Estimated by a model fitted to DFT

formula & method & remark & ideal work of separation [J/m²] \\
\hline
antiferroelectric PbZrO$_3$(001) with a cubic LaPd$_3$(100) overlayer & estimated r2SCAN+rVV10 & this method failed a lab check: work of separation & 2.4 \\
Pm-3m Ca3BiN(110) on R-3m NaTlO2(10-14) & estimated r2SCAN+rVV10 & - & 1.1 \\
cubic InP(110) with a monoclinic Nb$_6$C$_5$(110) overlayer & estimated r2SCAN+rVV10 & this method failed a lab check: work of separation & 2 \\
cubic ScAl$_3$(100) with an AlB2-type ThNi$_2$(10-11) overlayer & estimated r2SCAN+rVV10 & - & 3.2 \\